Learned estimates of DFT results for possibly hypothetical materials (not simulated directly):

Sc2Pd3Sn2 [R3m, rhombohedral]
functional: ML-r²SCAN
predicted band gap: 0.00 eV

a-Hf0.79Al0.1Zr0.11O1.95
functional: ML-r2SCAN+rVV10
remark: a learned potential made the glass
Young's modulus: 151 GPa

Sc16Ag6Sn8Pt3 [P-31m, trigonal]
functional: ML-r²SCAN
plasma frequency: 1.87 eV

gold containing dissolved niobium at 750 kelvin
functional: ML-r²SCAN
free energy of segregation to grain boundaries: -0.19 eV